Approximate values from a learned model for materials that may not exist (not first-principles results):

amorphous La<sub>0.57</sub>Al<sub>0.31</sub>Mg<sub>0.12</sub>O<sub>1.44</sub> by an ML model of a learned potential -> dens. 5.1 g/cm3
amorphous germanium titanium aluminum oxynitride (Ge<sub>0.45</sub>Ti<sub>0.31</sub>Al<sub>0.24</sub>O<sub>1.611</sub>N<sub>0.179</sub>) by an ML model of a learned potential -> dens. 3.7 g/cm3
amorphous Al<sub>0.45</sub>Sr<sub>0.27</sub>Si<sub>0.18</sub>Ti<sub>0.1</sub>O<sub>1.51</sub> by an ML model of a learned potential -> dens. 3.3 g/cm3
amorphous Si<sub>0.61</sub>La<sub>0.33</sub>Sc<sub>0.06</sub>O<sub>1.8</sub> by an ML model of a learned potential -> dens. 3.8 g/cm3
amorphous Ga<sub>0.6</sub>Se<sub>0.36</sub>Te<sub>0.04</sub> by an ML model of a learned potential -> dens. 4.7 g/cm3
amorphous Te<sub>0.48</sub>Sb<sub>0.25</sub>As<sub>0.19</sub>Si<sub>0.08</sub> by an ML model of a learned potential -> dens. 5.5 g/cm3
amorphous Si66Al34 oxynitride with 23% N by an ML model of a learned potential -> dens. 2.6 g/cm3
amorphous Si<sub>0.81</sub>Al<sub>0.13</sub>Ta<sub>0.06</sub>O<sub>x</sub> by an ML model of a learned potential -> dens. 2.5 g/cm3
amorphous Te<sub>0.72</sub>Ge<sub>0.21</sub>S<sub>0.07</sub> by an ML model of a learned potential -> dens. 5.2 g/cm3
amorphous Si82Al12Y6 oxynitride with 20% N by an ML model of a learned potential -> dens. 2.6 g/cm3
amorphous Al42As34Mg24 oxynitride with 12% N by an ML model of a learned potential -> dens. 3.4 g/cm3
amorphous Te<sub>0.42</sub>Sb<sub>0.24</sub>S<sub>0.24</sub>Ge<sub>0.1</sub> by an ML model of a learned potential -> dens. 5.0 g/cm3
amorphous As29Sb31Se40 by an ML model of a learned potential -> dens. 5.1 g/cm3
amorphous Si<sub>0.41</sub>Ta<sub>0.31</sub>Sr<sub>0.28</sub>O<sub>1.88</sub> by an ML model of a learned potential -> dens. 4.7 g/cm3
amorphous Si<sub>0.67</sub>Al<sub>0.24</sub>Sr<sub>0.09</sub>O<sub>1.79</sub> by an ML model of a learned potential -> dens. 2.5 g/cm3
amorphous La<sub>0.48</sub>Si<sub>0.46</sub>Ta<sub>0.06</sub>O<sub>1.79</sub> by an ML model of a learned potential -> dens. 4.8 g/cm3
amorphous Mg<sub>0.52</sub>Al<sub>0.36</sub>Ga<sub>0.12</sub>O<sub>1.24</sub> by an ML model of a learned potential -> dens. 3.1 g/cm3
amorphous La<sub>0.48</sub>Al<sub>0.39</sub>Si<sub>0.13</sub>O<sub>1.56</sub> by an ML model of a learned potential -> dens. 4.7 g/cm3
amorphous Se<sub>0.47</sub>Te<sub>0.21</sub>Ge<sub>0.17</sub>Si<sub>0.08</sub>Ga<sub>0.07</sub> by an ML model of a learned potential -> dens. 4.3 g/cm3
amorphous Si<sub>0.67</sub>Sc<sub>0.25</sub>Ga<sub>0.08</sub>O<sub>1.83</sub> by an ML model of a learned potential -> dens. 2.6 g/cm3
amorphous Ge<sub>0.42</sub>Te<sub>0.32</sub>Se<sub>0.14</sub>Si<sub>0.12</sub> by an ML model of a learned potential -> dens. 4.7 g/cm3
amorphous Al<sub>0.46</sub>Ti<sub>0.38</sub>Si<sub>0.16</sub>O<sub>1.77</sub> by an ML model of a learned potential -> dens. 3.3 g/cm3
amorphous Ge14As9Se29Te48 by an ML model of a learned potential -> dens. 4.9 g/cm3
amorphous Si52La32Y16 oxynitride with 10% N by an ML model of a learned potential -> dens. 4.4 g/cm3